Crystal	Theory	Remark	Electron Schottky barrier [eV]
Hf<sub>3</sub>Si<sub>2</sub>(110) (P4/mbm)/Y<sub>2</sub>O<sub>3</sub>(110) (Ia-3) interface	ML-r2SCAN+rVV10 with HSE06 band edges	this method failed a lab check	1.09
TaAs<sub>2</sub>(20-1) (C2/m)/InNbO<sub>4</sub>(010) (P2/c) interface	ML-r2SCAN+rVV10 with HSE06 band edges	this method failed a lab check	1.26
Fm-3m Cu(100) on P2/c ScNbO4(110)	ML-r2SCAN+rVV10 with HSE06 band edges	this method failed a lab check	1.14
Pb(110) (Fm-3m)/GaSb(110) (F-43m) interface	ML-r2SCAN+rVV10 with HSE06 band edges	this method failed a lab check	0.67
W(110) (Im-3m)/Te<sub>2</sub>O<sub>5</sub>(001) (P2<sub>1</sub>) interface	ML-r2SCAN+rVV10 with HSE06 band edges	this method failed a lab check	0.75
CuSe<sub>2</sub>(010) (Pnnm)/SiO<sub>2</sub>(101) (P4<sub>1</sub>2<sub>1</sub>2) interface	ML-r2SCAN+rVV10 with HSE06 band edges	this method failed a lab check	3.47
NbN(100) (Fm-3m)/NdCuS<sub>2</sub>(001) (P2<sub>1</sub>/c) interface, lattice match 2	ML-r2SCAN+rVV10 with HSE06 band edges	this method failed a lab check; 4f levels left out	0.49
CoAl(100) (Pm-3m)/GaSb(111)B (F-43m) interface, lattice match 2	ML-r2SCAN+rVV10 with HSE06 band edges	this method failed a lab check	0.52
HfSi<sub>2</sub>(010) (Cmcm)/Y<sub>3</sub>Al<sub>5</sub>O<sub>12</sub>(110) (Ia-3d) interface	ML-r2SCAN+rVV10 with HSE06 band edges	this method failed a lab check	1.56
NdMg<sub>2</sub>(100) (Fd-3m)/IrF<sub>3</sub>(10-11) (R-3c) interface	ML-r2SCAN+rVV10 with HSE06 band edges	this method failed a lab check; 4f levels left out	1.44
MoO<sub>2</sub>(010) (P2<sub>1</sub>/c)/K<sub>2</sub>O(111) (Fm-3m) interface	ML-r2SCAN+rVV10 with HSE06 band edges	this method failed a lab check	2.55
R-3m Sb(0001) on F-43m BeSe(111)A	ML-r2SCAN+rVV10 with HSE06 band edges	this method failed a lab check	2.23
Ca(111) (Fm-3m)/AlGaN<sub>2</sub>(010) (Pmc2<sub>1</sub>) [wurtzite (10-10)] interface	ML-r2SCAN+rVV10 with HSE06 band edges	this method failed a lab check	2.07
Pm-3m ZrRh3(100) on Immm Sr2PdO3(001), fit 2	ML-r2SCAN+rVV10 with HSE06 band edges	this method failed a lab check	0.49
Mo(110) (Im-3m)/ZnAl<sub>2</sub>O<sub>4</sub>(110) (Fd-3m) interface	ML-r2SCAN+rVV10 with HSE06 band edges	this method failed a lab check	2.34
TiC(100) (Fm-3m)/IrF<sub>3</sub>(01-12) (R-3c) interface	ML-r2SCAN+rVV10 with HSE06 band edges	this method failed a lab check	2.21